These calculated values have been blurred a little, so none is exact

- monoclinic hafnium oxide, V_O-W_Hf: approximate HSE06 binding energy for W_Hf⁻¹ + V_O⁻¹ → (W_Hf–V_O)⁻² (positive means attraction) 1.38 eV
- 4H-silicon carbide, O_i-C_i: approximate HSE06 (0/+1) donor level above the valence band 2.02 eV